Estimated by a model fitted to DFT

formula	method	remark	work of separation [J/m²]
Zn(0001) on top of K-terminated KMgF3(001)	ML-estimated r2SCAN+rVV10	this method failed a lab check: a work of adhesion's change between two substrates	0.24
Imm2 Cu2SnTe3(010) on Fm-3m HfC(100)	ML-estimated r2SCAN+rVV10	-	0.85
Ni3B(001)/AgInS2(110)	ML-estimated r2SCAN+rVV10	this method failed a lab check: work of separation	2.11
LiAlSi(100)/tetragonal BaTiO3(100)	ML-estimated r2SCAN+rVV10	-	2.19
P63/mmc Hf(10-11) on I-42d ZnGeAs2(100)	ML-estimated r2SCAN+rVV10	this method failed a lab check: work of separation	3.03
Cu(001) on NaTaO3(120) (orthorhombic perovskite structure)	ML-estimated r2SCAN+rVV10	this method failed a lab check: a work of adhesion's change between two substrates	0.61
Pm-3n Mo3Ge(100) on Pnma Ca2Si(001)	ML-estimated r2SCAN+rVV10	this method failed a lab check: work of separation	2.27
YGe(010)/LaPd3(111)	ML-estimated r2SCAN+rVV10	-	2.16
Ca3WO6(10-1)/BiFeO3(11-20)	ML-estimated r2SCAN+rVV10	-	2.53
In(110)/SrGa2Te4(010)	ML-estimated r2SCAN+rVV10	this method failed a lab check: work of separation	0.45
Sb2Te(0001)/TaO2(110)	ML-estimated r2SCAN+rVV10	-	0.66
TmTl(111)/CsS(010)	ML-estimated r2SCAN+rVV10	this method failed a lab check: work of separation	1.58
I4/mmm Sr4P2O(101) on F-43m GaSb(110)	ML-estimated r2SCAN+rVV10	-	0.82
Zr5Te4(110)/TiSi(110)	ML-estimated r2SCAN+rVV10	-	1.34
W(110) on TaSi2(11−21) (C40 structure)	ML-estimated r2SCAN+rVV10	this method has passed no lab check, and failed one on pairs that react	4.58
Fd-3m Bi2Ru2O7(111) on P42/mnm TaO2(100)	ML-estimated r2SCAN+rVV10	-	1.93